Estimates, from a fitted model

# ML-estimated band gap [eV]; ML-estimated thermal conductivity [W/m·K]; ML-estimated polycrystalline bulk modulus [GPa]; ML-estimated α_L [10⁻⁶ K⁻¹]
CaLa$_{1.8}$Pd$_{0.2}$S$_{4}$: 2.11, 1.32, 70, 14
BaTi$_{4}$ReNi$_{3}$O$_{14}$: 1.66, 2.20, 160, 8
Rb$_{2}$Ti$_{3}$Al$_{2}$B$_{6}$O$_{19}$: 3.53, 3.57, 90, 9
CsSn$_{0.9}$Ge$_{0.1}$Br$_{3}$: 1.81, 0.472, 17, 28
Ba$_{0.85}$Ca$_{0.15}$CoO$_{2}$: 1.98, 1.75, 90, 13
Pb$_{4}$SI$_{6}$: 2.12, 0.335, 19, 28
TiTeRu$_{2}$ [Fm$\bar{3}$m]: 0.39, 7.8, 190, 10
KAs$_{0.92}$P$_{0.08}$Se$_{3}$Hg: 1.92, 0.443, 20, 26
Pt0.8Pb2.2AsS4Cl: 1.67, 0.71, 36, 16
LiY$_{0.96}$In$_{0.04}$F$_{4}$: 10.47, 5.1, 80, 12
Ni3Sb18P2Ru5: 0.19, 3.31, 110, 10
BaLa$_{2}$CdS$_{5}$: 2.64, 0.97, 58, 15
GaAs$_{0.07}$Sb$_{0.93}$: 0.66, 14.3, 57, 6.5
Ga2SnSe4: 1.84, 1.12, 30, 13
SrI0.02Cl1.98: 7.35, 1.82, 35, 26
Cr$_{1.88}$Mo$_{0.12}$C$_{3}$N$_{6}$: 2.21, 6.5, 90, 11
Sr$_{3}$Si(BiSe$_{4}$)$_{2}$: 1.15, 0.439, 38, 16
CsSnCl0.5Br2.5: 1.94, 0.52, 17, 28
Rb$_{2}$MnSnS$_{4}$: 2.29, 1.14, 24, 20
Sc$_{2}$GeSb$_{2}$I$_{8}$: 1.42, 0.57, 18, 22
Al$_{0.97}$B$_{0.03}$N: 6.02, 37.2, 220, 4.3
Hg$_{0.7}$Zn$_{0.3}$Te: 0.28, 1.03, 44, 5.9
Si$_{0.9}$Ir$_{0.1}$O$_{2}$: 3.24, 5.6, 53, 9
BaGa$_{2}$SiO$_{6}$ [R3]: 5.19, 2.69, 110, 7.9